These calculated values have been blurred a little, so none is exact

Within approximate HSE06, substitutional chlorine on the oxygen sublattice next to a H_i interstitial in monoclinic ZrO2 (P21/c) (remark: the host may rearrange around Cl_O(+3)) is found to have an equilibrium binding energy at the host's own trapped hole's level of -0.24 eV.